Estimates for ideal, clean interfaces

| formula | method | remark | work of separation [J/m²] |
|---|---|---|---|
| CoSi2(111)/Sn(100) | ML-r2SCAN+rVV10 | - | 1.8 |
| YbSi2(11-20)/Sr2NI(10-14) | ML-r2SCAN+rVV10 | this method failed a lab check: work of separation | 0.8 |
| Fddd TiGe2(111) on Im-3m Mo(110) | ML-r2SCAN+rVV10 | - | 3.5 |
| R-3m PtCoO2(01-12) on Fm-3m Al(110) | ML-r2SCAN+rVV10 | - | 2.8 |
| cubic ZrO2(110)/Rb2PtC2(11-20) | ML-r2SCAN+rVV10 | - | 0.9 |
| Ibam Ti6Ge5(010) on P6/mmm YB2(10-11) | ML-r2SCAN+rVV10 | - | 2.5 |
| NdGa2(10-12)/Y5Ge3(10-10) | ML-r2SCAN+rVV10 | - | 2.2 |
| Bi2Te3(0001)/Cr2O3(0001) | ML-r2SCAN+rVV10 | - | 0.5 |